Calculated results with some random noise added

With approximate HSE, we obtain for C on Si's site next to Sn on Si's site in α-quartz SiO2 (space group P3221) a binding energy (positive if they attract) (between neutral defects) of 0.63 eV.
With approximate HSE, we obtain for a $\mathrm{Ga_{i}}$-$\mathrm{Al_{Ga}}$ pair in β-Ga$_2$O$_3$ a transition level above valence band (+3/+1) of 4 eV.
Calculations on vacancy-mediated N diffusion on the Si sublattice in SiC (space group #186) (4H, 1+ charge state) with approximate r²SCAN (remark: In r2SCAN a form with the empty site further from the guest, or the host further rearranged, lies up to 0.9 eV below the lowest compact form; In r2SCAN the search met a form with two or more host atoms on other elements' sites, 7.3 eV under the path's top; The program warned of excitonic_instability at the lowest form or on the highest hop, so an electronic state may not be the lowest; At the highest saddle the closed shell isn't the lowest electronic state) yield a migration barrier (within the (0 0 1) plane) of 6.53 eV.
Calculations on a $\mathrm{N_{i}}$-$\mathrm{H_{i}}$ pair in diamond cubic Si with approximate HSE yield a binding energy (positive if they attract) (Fermi level at the valence band's top) of 1.42 eV.
Calculations on Zr on Al's site next to interstitial H in α-Al2O3 (space group R-3c) with approximate HSE yield a transition level below conduction band (0/-1) of 0.72 eV.
Calculations on vacancy-mediated Ti diffusion on the Pt sublattice in Pt (space group #225) (fcc) with approximate r²SCAN (remark: The lowest form has the vacancy as far from the guest as the definition allows, so they may repel, and be kept together only by the definition) yield a migration barrier (in all three dimensions) of 1.59 eV.
Calculations on a $\mathrm{W_{Hf}}$-$\mathrm{Lu_{Hf}}$ pair in m-HfO$_2$ with approximate HSE yield a transition level above valence band (+1/0) of 3.29 eV.
Calculations on a $\mathrm{Ga_{Si}}$-$\mathrm{Ga_{Si}}$ pair in zinc blende SiGe (ordered arrangement of the alloy atoms) with approximate HSE yield a binding energy (positive if they attract) (Ga_Si(-1) + Ga_Si(-1) + 2 h⁺ → Ga_Si–Ga_Si(0)) of -0.08 eV.
With approximate HSE, we obtain for a $\mathrm{Sr_{La}}$-$\mathrm{Si_{Al}}$ pair in rhombohedral AlLaO$_3$ (space group #167) a binding energy (positive if they attract) (between neutral defects) of 4.88 eV.
With approximate r²SCAN, we obtain for vacancy-mediated Y diffusion on the Ga sublattice in GaAs (space group #216) (zinc-blende, 3- charge state) a migration barrier (in all three dimensions) of 2.15 eV.
With approximate HSE, we obtain for O on N's site next to Zr on Al's site in wurtzite AlN (space group P63mc) a transition level above valence band (+1/0) of 4.56 eV.
Calculations on Ga on Mg's site next to a vacancy of Mg in MgO (space group Fm-3m) with approximate HSE yield a transition level above valence band (+1/0) of 0.69 eV.
With approximate HSE, we obtain for Si on N's site next to a vacancy of N in beta-Si3N4 (space group P63/m) a binding energy (positive if they attract) (Si_N(-1) + v_N(-1) → Si_N–v_N(-2)) of 1.83 eV.
Calculations on the $\mathrm{V_{In}}$ defect in bixbyite In$_2$O$_3$ with approximate HSE yield a transition level above valence band (0/-3) of 1.67 eV.
With approximate HSE, we obtain for a $\mathrm{V_{N}}$-$\mathrm{Sc_{Ga}}$ pair in wurtzite GaN (space group #186) a binding energy (positive if they attract) (Sc_Ga(0) + v_N(+1) → Sc_Ga–v_N(+1)) of 0.17 eV.
Calculations on a $\mathrm{V_{N}}$-$\mathrm{Mg_{B}}$ pair in c-BN with approximate HSE yield a transition level above valence band (-1/-2) of 5.39 eV.